Rough figures, taken from calculations and perturbed at random.

Note that the approximate DFT-r2SCAN lowest energy found at a separation of 3.33 Å relative to the nearest-neighbor pair (charge state +2) for the complex formed by a substitutional O impurity at the N site and a substitutional C impurity at the B site in h-boron nitride is about -1.86 eV.
The approximate r2SCAN+rVV10 with HSE06 band edges number for the valence band discontinuity ΔE_v (positive if higher in the bottom layer) of BN on GeI2 (remark: this method failed a lab check: barrier for holes) is about 0.25 eV.
Evaluating the energy of segregation from the silicon interior to the interface for Tl in place of Ge or Si at the interface of Si0.5Ge0.5 on Si(110) (1.19×10¹⁴ per cm²) (remark: the alloy is an ordered stand-in) with approximate DFT-r2SCAN gives -0.20 eV.
Our approximate DFT-r2SCAN estimate of the metastable trap level E_t − E_v (+/0) for the complex formed by H at an interstitial site and a N vacancy in h-boron nitride is 0.65 eV.
The approximate DFT-r2SCAN number for the energy of segregation from the germanium interior to the interface of B in place of Ge or Si at the interface of Si0.5Ge0.5 on Ge(001) (0.78×10¹⁴ per cm²) (remark: the alloy is an ordered stand-in) is 0.05 eV.
With exchange and correlation described by approximate DFT-HSE06, the complex binding energy for (Ge_Zr–La_Zr)^3- formed from Ge_Zr^2- + La_Zr^- (> 0 is attractive) for the complex formed by a substitutional La impurity at the Zr site and a substitutional Ge impurity at the Zr site in monoclinic zirconium(IV) oxide (P2_1/c) is about -0.53 eV.
We consider a Lu2WO6(100)/FeS2(100) stack, for which the approximate r2SCAN+rVV10 with HSE06 band edges valence band discontinuity ΔE_v (positive if higher in the film) is -2.1 eV.
If approximate DFT-HSE06 is used for interstitial La diffusion in zinc telluride (ZnTe) (q = +3) (remark: The r2SCAN search in the smaller supercell gave a path whose top lies 0.3 eV above this path's highest saddle in that same cell), the resulting migration barrier for 3D percolation is 1.03 eV.
For the complex binding energy for (C_i–C_i)^+ formed from C_i^0 + C_i^+ (> 0 is attractive) for the complex formed by a C self-interstitial and a C self-interstitial in carbon (C) (Fd-3m), the approximate DFT-HSE06 value is about 6.06 eV.
Next is N on S's site next to a vacancy of S in 2H-WS2 (P63/mmc), where approximate DFT-r2SCAN puts the lowest energy found at a separation of 4.74 Å relative to the nearest-neighbor pair (charge state -1) at about -0.08 eV.
Within approximate PBE0, the complex binding energy for (Ta_Hf–Zr_Hf)^4- formed from Ta_Hf^4- + Zr_Hf^0 (> 0 is attractive) for the complex formed by a substitutional Zr impurity at the Hf site and a substitutional Ta impurity at the Hf site in o-hafnium(IV) oxide (Pca2_1) (remark: some electrons of Ta_Hf–Zr_Hf(-4) may be the host's own; some electrons of Ta_Hf(-4) may be the host's own) comes to 0.26 eV.
The migration barrier along [0 0 1] obtained with approximate DFT-HSE06 for interstitial Na diffusion in zirconium(IV) silicate (ZrSiO4) (I4_1/amd, zircon-type, q = +1) is about 0.1 eV.
For the complex formed by a La vacancy and a substitutional Sr impurity at the La site in hexagonal lanthanum sesquioxide (P-3m1) (remark: the host may rearrange around Sr_La–v_La(-2)), the metastable trap depth E_c − E_t (-/2-) at the approximate DFT-HSE06 level of theory is about 4.00 eV.
For the valence band discontinuity ΔE_v (positive if higher in the film) for R-3m GeSb2Te4(0001) on Pnnm In4Se3(100), the approximate r2SCAN+rVV10 with HSE06 band edges value is 0.03 eV.
The approximate dielectric-dependent hybrid+SOC result for the valence band discontinuity ΔE_v (positive if higher in the first layer) of a CaHf0.75Sn0.25O3/LaScO3 heterostructure on a (001) CaHf0.75Sn0.25O3 substrate is about -0.56 eV.
We report the approximate DFT-HSE06 complex binding energy for Fermi level in the middle of the gap (> 0 is attractive) for the complex formed by a substitutional Sc impurity at the Ga site and a substitutional Ge impurity at the Ga site in gallium mononitride (GaN) as 0.2 eV.
At the approximate r2SCAN+rVV10 with HSE06 band edges level, the valence band discontinuity ΔE_v (positive if higher in the film) for a cubic C(111)/InF3(0001) stack is about 4.1 eV.
Modelling the complex formed by a substitutional Hf impurity at the Si site and a substitutional C impurity at the O site in low quartz (silicon(IV) oxide) (remark: C_O–Hf_Si(+1) may not be converged; the host may rearrange around C_O–Hf_Si(+1)) with approximate PBE0, one finds that the complex binding energy for (C_O–Hf_Si)^+ formed from C_O^+ + Hf_Si^0 (> 0 is attractive) is about 1.15 eV.
